Cr3In4Bi3Te13 (space group R-3m)
functional: ML-r²SCAN+rVV10
mean interband ε2 from 800 to 2500 nm: 7.2

Y3Mg2Ir3Zn (space group Amm2)
functional: ML-r2SCAN meta-GGA
sunlight absorbed by an opaque piece: 40.1 %

BaSe3 (space group P-421m), H on Se's site, in the growth that favours it most
functional: ML-r²SCAN+rVV10 with HSE06 band edges
remark: further charges may be stable
formation energy with Fermi level at valence band top (charge -1): 2.78 eV

tetragonal Sr₇CaMn₃In₃Pd₂₂ (space group P-4m2)
functional: ML-r2SCAN meta-GGA
interband ε2 (0.5 eV): 56

cubic TaCu₁₀ (space group Fd-3m)
functional: ML-r2SCAN meta-GGA
interband ε2 (2 eV): 23.2

monoclinic Sr₂GeO₄ (space group P2₁/m)
functional: ML-r2SCAN meta-GGA
elastic constant (C12): 36 GPa

tetragonal La₂CuZn₃Al₄ (space group P-4m2)
functional: ML-r2SCAN meta-GGA
reflectance (dip in reflectance): 53.5 %

Zn2NbRu3 (space group Cmmm)
functional: ML-r2SCAN meta-GGA
reflectance (633 nm): 51.1 %

SnGe2Cl4F4 (space group C2/m)
functional: ML-r²SCAN+rVV10 shifted to the HSE06 gap
refractive index at 589 nm: 1.88

tetragonal Cs₂NaSnOF₅ (space group I4mm)
functional: ML-r²SCAN shifted to the HSE06 gap
birefringence at long wavelengths: 0.047

monoclinic Sn(SeO₃)₂ (space group P2₁/c)
functional: ML-r2SCAN meta-GGA
ionic permittivity: 4.52

tetragonal Sm₂Ti₂O₅S₂ (space group I4/mmm), Fe_Ti, under the most favorable growth conditions for the defect
functional: ML-r²SCAN with HSE06 band edges
remark: further charges may be stable
formation energy with Fermi level at valence band top (charge -1): 1.72 eV

cubic YbCu₄Si (space group F-43m)
functional: ML-r2SCAN meta-GGA
mean sound speed: 2.59 km/s

LaPt3CuB (space group P6/mmm)
functional: ML-r2SCAN meta-GGA
interband ε2 (2 eV): 18.6

TiSe (space group Pnma)
functional: ML-r2SCAN meta-GGA
formation energy with spin-orbit coupling: -1.30 eV/atom

tetragonal Ti₂Ni₂AlBi (space group I-42d), As_Bi
functional: ML-HSE06 hybrid DFT
remark: further charges may be stable
transition level below conduction band (+1/0): 0.51 eV

trigonal Cu₈CP₃Co₄ (space group P-3m1)
functional: ML-r2SCAN meta-GGA
interband ε2 (0.5 eV): 47

monoclinic Sr₂PmSbO₆ (space group P2₁/c), Pm_Sr, under the most favorable growth conditions for the defect
functional: ML-r²SCAN with HSE06 band edges
remark: further charges may be stable
formation energy with Fermi level at valence band top (charge -1): 6.25 eV

tetragonal LaCd₂GeP (space group I4mm)
functional: ML-r2SCAN meta-GGA
elastic constant (C11): 117 GPa

CoMgPSe (space group R3m)
functional: ML-r2SCAN meta-GGA
permittivity at 633 nm (ε1): 4.9

tetragonal KBAsO₄F (space group I4mm)
functional: ML-HSE06 hybrid DFT
birefringence: 0.043

tetragonal Al₄GeAs₂Se (space group I-4)
functional: ML-r²SCAN+rVV10
elastic constant (C11): 107 GPa

triclinic C₄H₆Ag₂Mo₄N₆O₁₃ (space group P-1)
functional: ML-r²SCAN + spin-orbit coupling
valence spin splitting coefficient α: 0.0000 eV Å

P63/mmc Ho(10-10) on P-3m1 MgAl2C2(10-11), fit 2
functional: ML-r²SCAN+rVV10 with HSE06 band edges
remark: this method failed a lab check; 4f levels left out
hole barrier: 1.18 eV

MnCo6Pd (space group P4/mmm)
functional: ML-r2SCAN meta-GGA
reflectance (650 nm): 65.5 %

tetragonal Zr₆Cr₂Cu₃Si₈S₈ (space group I4/mmm)
functional: ML-r2SCAN meta-GGA
lowest plasmon: 20.4 eV

orthorhombic TaScMnPd (space group Pmmm)
functional: ML-r2SCAN meta-GGA
predicted band gap with spin-orbit coupling: 0.00 eV

monoclinic Nb₁₀In₃I₂O₂₅ (space group P2₁/m)
functional: ML-r2SCAN meta-GGA
elastic constant (C66): 44.4 GPa

hexagonal NbB₂(10-11)/fluorite-type HgF₂(110)
functional: ML-r²SCAN+rVV10 with HSE06 band edges
remark: this method failed a lab check
hole barrier: 2.67 eV

trigonal Ba₆NiZn (space group P-31c)
functional: ML-r2SCAN meta-GGA
highest plasma frequency: 1.52 eV

monoclinic Mg₅B₂ (space group C2/c)
functional: ML-r2SCAN meta-GGA
resistivity times mean free path along best axis: 16.9 ×10⁻¹⁶ Ω m²

monoclinic TlP₂Al₇ (space group P2₁)
functional: ML-r2SCAN meta-GGA
Young's modulus: 94 GPa